Surrogate-model predictions

ZnO, S_O-F_i pair | ML-estimated HSE06 | binding energy (positive if they attract) (S_O(+2) + F_i(+1) → S_O–F_i(+3)): 2.16 eV
4H-SiC, Si_C-Sn_C pair | estimated HSE06 (remark: shallow levels aren't counted) | transition level above valence band (+1/0): 1.18 eV